# Estimates from a network trained on simulations for materials that may not exist (not first-principles results)

## Zr₁₂Mn₂₂Al₃₃Ge₅Rh₈ (space group P4/mmm), (101) face
ML-r²SCAN results
γ_surf: 1.80 J/m^2

## K3MgTiBr9 (space group P63), neutral Br vacancy, Br-rich
ML-r²SCAN results
energy of formation: 2.02 eV

## BaNb₆Zn₃Ge₅O₂₉ (space group P2₁/c)
ML-r2SCAN+rVV10 results
electron effective mass: 2.40 mₑ

## Sb5In5Ga2 (space group C2/m), (31-3) surface
ML-r²SCAN results
E_vac − EF: 4.32 eV

## Ca₅GaRe₂N₇ (space group C2/c), Ca_{N}, at the defect's most favorable μ limit
ML-r2SCAN with HSE06 band edges results
remark: further charges may be stable
formation energy with the Fermi level at midgap: 3.83 eV

## YPtAu₄ (space group C2/c)
ML-r²SCAN results
free-carrier plasma frequency: 4.41 eV

## ScMo₂N₃ (space group Cm)
ML-r²SCAN results
estimated Eg: 0.00 eV

## Fe-Co-Ta-Cr glass (21 at.% Co, 14 at.% Ta and 11 at.% Cr, balance Fe)
ML-r²SCAN results
remark: a learned potential made the glass
mass density: 9.64 g/cm^3

## TbRhSn (space group P-62m), (0001) surface
an ML model of the study of adsorption in HSE06+D4 (starting from r2SCAN's structures) results
HSE06+D4 adsorption energy of sulfur: -2.91 eV

## BL Ta₂CuF₁₂
ML-r2SCAN+rVV10 results
remark: this method failed a lab check
work of adhesion: 0.287 J/m^2

## LiC(011) on BaSnO₃(100)
ML-r2SCAN+rVV10 with HSE06 band edges results
valence band offset Ev(film) − Ev(substrate): -0.09 eV

## Yb₂Lu₃Sb₅O₂₀ (space group Pmn2₁)
ML-r²SCAN results
average linear thermal expansivity at room temperature: 5.4 ×10⁻⁶ K⁻¹

## Ga₃Co₄Ni₆RuPt (space group I4/mmm), (101) face
ML-RPBE results
ΔE_ads(CO) at the RPBE level: -1.73 eV

## BaAl₂Se₄ (space group Cccm)
ML-r2SCAN+rVV10 results
remark: without LO-TO splitting
highest optical phonon frequency at Γ: 432 cm⁻¹

## P8H5BrO4 (space group I-42d)
ML-r2SCAN+rVV10 results
hole effective mass: 3.9 mₑ

## Tl₄ThTe₄ (space group C2/m), (100) face
ML-r2SCAN+rVV10 results
valence band maximum below the vacuum level: 4.32 eV